| Compound | Space group | System | Method | Remark | Result |
|---|---|---|---|---|---|
| Mo (110)/BiAlO<sub>3</sub> (11-20) interface | - | - | ML-r2SCAN+rVV10 | this method failed a lab check | work of separation per unit area 3.00 J/m^2 |
| Fd-3m LiZn(100) on Pca21 HfO2(100) | - | - | ML-r2SCAN+rVV10 | this method failed a lab check | work of separation per unit area 1.20 J/m^2 |
| Pd<sub>5</sub>Se<sub>2</sub> (palladium selenide) | C2/c, No. 15 | (31-1) facet | ML-RPBE | - | workfunction 4.88 eV |
| Ag<sub>2</sub>Pd<sub>6</sub>YNaB<sub>2</sub>(0001) surface | P6/mmm, No. 191 | - | ML-r²SCAN | - | workfunction 3.37 eV |